{"formula": "C16SrZn2", "sg": "Cm", "xc": "ML-r2SCAN", "B0 [GPa]": 113}
{"formula": "Pt4RhPdFe2", "sg": "R-3m", "xc": "ML-r2SCAN", "B0 [GPa]": 229}